GaP₀.₄₃₇₅As₀.₅₆₂₅/In₀.₁₈₇₅Al₀.₈₁₂₅As₀.₂₅P₀.₇₅, strained to GaP (001) by ML-HSE06 with spin–orbit coupling (remark: this method failed a lab check) -> valence-band offset (GaAs₀.₅₆₂₅P₀.₄₃₇₅ minus In₀.₁₈₇₅Al₀.₈₁₂₅As₀.₂₅P₀.₇₅) 0.60 eV
Ge₀.₇₈₁₂₅Si₀.₂₁₈₇₅/In₀.₀₆₂₅Al₀.₉₃₇₅As₀.₁₈₇₅P₀.₈₁₂₅, strained to Si₀.₉₀₆₂₅Sn₀.₀₉₃₇₅ (001) by ML-HSE06 with spin–orbit coupling (remark: this method failed a lab check) -> valence-band offset (Si₀.₂₁₈₇₅Ge₀.₇₈₁₂₅ minus In₀.₀₆₂₅Al₀.₉₃₇₅As₀.₁₈₇₅P₀.₈₁₂₅) 1.29 eV
Al0.0625Ga0.9375N/In0.375Al0.625N on GaN(10−10) by ML-HSE06 with spin–orbit coupling (remark: this method failed a lab check) -> valence-band offset (Al₀.₀₆₂₅Ga₀.₉₃₇₅N minus In₀.₃₇₅Al₀.₆₂₅N) -0.04 eV
AlSb₀.₅As₀.₅/AlP₀.₂₅As₀.₇₅, strained to In₀.₆₂₅Al₀.₃₇₅P (110) by ML-HSE06 with spin–orbit coupling (remark: this method failed a lab check) -> valence-band offset (AlAs₀.₅Sb₀.₅ minus AlAs₀.₇₅P₀.₂₅) 0.77 eV
InAs0.0625P0.9375/InAs0.5P0.5 on GaAs0.25Sb0.75(001) by ML-HSE06 with spin–orbit coupling (remark: this method failed a lab check) -> valence-band offset (InAs₀.₀₆₂₅P₀.₉₃₇₅ minus InAs₀.₅P₀.₅) -0.14 eV
InP0.875Sb0.125/Hg0.5Zn0.5Se on InP(001) by ML-HSE06 with spin–orbit coupling (remark: this method failed a lab check) -> valence-band offset (InP₀.₈₇₅Sb₀.₁₂₅ minus Hg₀.₅Zn₀.₅Se) 0.36 eV
AlP₀.₂₅As₀.₇₅/Al₀.₇₅Ga₀.₂₅As₀.₈₇₅P₀.₁₂₅, strained to Ge (110) by ML-HSE06 with spin–orbit coupling (remark: this method failed a lab check) -> valence-band offset (AlAs₀.₇₅P₀.₂₅ minus Al₀.₇₅Ga₀.₂₅As₀.₈₇₅P₀.₁₂₅) -0.19 eV
Si0.1875Ge0.8125/Si0.75Ge0.25 on Si(001) by ML-HSE06 with spin–orbit coupling (remark: this method failed a lab check) -> valence-band offset (Si₀.₁₈₇₅Ge₀.₈₁₂₅ minus Si₀.₇₅Ge₀.₂₅) 0.59 eV
Si₀.₅₉₃₇₅Ge₀.₂₈₁₂₅Sn₀.₁₂₅/In₀.₅Al₀.₁₈₇₅Ga₀.₃₁₂₅P, strained to Si₀.₇₅Ge₀.₂₅ (001) by ML-HSE06 with spin–orbit coupling (remark: this method failed a lab check) -> valence-band offset (Si₀.₅₉₃₇₅Ge₀.₂₈₁₂₅Sn₀.₁₂₅ minus In₀.₅Al₀.₁₈₇₅Ga₀.₃₁₂₅P) 0.78 eV
In₀.₅Al₀.₁₈₇₅Ga₀.₃₁₂₅As/Ga₀.₅₆₂₅In₀.₄₃₇₅As, strained to GaSb (001) by ML-HSE06 with spin–orbit coupling (remark: this method failed a lab check) -> valence-band offset (In₀.₅Al₀.₁₈₇₅Ga₀.₃₁₂₅As minus In₀.₄₃₇₅Ga₀.₅₆₂₅As) -0.13 eV
Al0.6875Ga0.3125As/GaAs on InP(001) by ML-HSE06 with spin–orbit coupling (remark: this method failed a lab check) -> valence-band offset (Al₀.₆₈₇₅Ga₀.₃₁₂₅As minus GaAs) -0.40 eV
In₀.₃₁₂₅Ga₀.₆₈₇₅As₀.₃₇₅Sb₀.₆₂₅/InAs, strained to InP (001) by ML-HSE06 with spin–orbit coupling (remark: this method failed a lab check) -> valence-band offset (In₀.₃₁₂₅Ga₀.₆₈₇₅As₀.₃₇₅Sb₀.₆₂₅ minus InAs) 0.51 eV
In₀.₈₁₂₅Al₀.₁₂₅Ga₀.₀₆₂₅As/GaSb₀.₅As₀.₅, strained to GaSb (110) by ML-HSE06 with spin–orbit coupling (remark: this method failed a lab check) -> valence-band offset (In₀.₈₁₂₅Al₀.₁₂₅Ga₀.₀₆₂₅As minus GaAs₀.₅Sb₀.₅) -0.45 eV
In0.875Ga0.125As/MgS0.125Te0.875 on In0.75Al0.25As(001) by ML-HSE06 with spin–orbit coupling (remark: this method failed a lab check) -> valence-band offset (In₀.₈₇₅Ga₀.₁₂₅As minus MgS₀.₁₂₅Te₀.₈₇₅) 0.61 eV
Cd₀.₄₃₇₅Mg₀.₅₆₂₅S₀.₉₃₇₅Se₀.₀₆₂₅/InP₀.₅₆₂₅As₀.₄₃₇₅, strained to GaSb (001) by ML-HSE06 with spin–orbit coupling (remark: this method failed a lab check) -> valence-band offset (Cd₀.₄₃₇₅Mg₀.₅₆₂₅S₀.₉₃₇₅Se₀.₀₆₂₅ minus InAs₀.₄₃₇₅P₀.₅₆₂₅) -1.36 eV
GaN/Mg0.25Cd0.25Zn0.5O on GaN(0001) by ML-HSE06 with spin–orbit coupling (remark: this method failed a lab check) -> valence-band offset (GaN minus Mg₀.₂₅Cd₀.₂₅Zn₀.₅O) 0.05 eV